Estimates for ideal, clean interfaces

1. PtSb (101̄1)/AuSn₄ (001): surrogate r²SCAN+rVV10 work of interfacial separation 1.8 J/m^2
2. NbIr (101)/YAg (100): surrogate r²SCAN+rVV10 work of interfacial separation 3.6 J/m^2
3. AgMg(110) on YPO4(100) (zircon structure): surrogate r²SCAN+rVV10 (remark: this method failed a lab check: a work of adhesion's change between two substrates) work of separation (WoS) 0.7 J/m^2
4. Ti₃B₄ (001)/Mo₃Te₄ (112̄0): surrogate r²SCAN+rVV10 work of interfacial separation 2 J/m^2
5. silver (100)/lithium (110): surrogate r²SCAN+rVV10 work of interfacial separation 2 J/m^2
6. LaMg (110)/disilicon dinitride oxide (100): surrogate r²SCAN+rVV10 (remark: this method failed a lab check: work of separation) work of interfacial separation 3.6 J/m^2
7. rhodium (111)/ZrW₂ (110): surrogate r²SCAN+rVV10 work of interfacial separation 5.6 J/m^2
8. BaNbO₃ (100)/zirconium disilicide (001): surrogate r²SCAN+rVV10 work of interfacial separation 1.6 J/m^2
9. Co₂FeAl (111)/chromium (100): surrogate r²SCAN+rVV10 work of interfacial separation 4.6 J/m^2
10. aluminum arsenide (110)/silver indium sulfide (110): surrogate r²SCAN+rVV10 work of interfacial separation 1.6 J/m^2
11. HoHg (111)/boron suboxide (101̄1): surrogate r²SCAN+rVV10 (remark: this method failed a lab check: work of separation) work of interfacial separation 3.5 J/m^2
12. palladium monosilicide (101)/copper (111): surrogate r²SCAN+rVV10 work of interfacial separation 2.8 J/m^2